- rubidium aluminate (R3̄m): ML-DFT (r2SCAN) high-frequency dielectric constant 3.2
- PbTm₂Se₄ (Pnma): ML-DFT (r2SCAN) high-frequency dielectric constant 8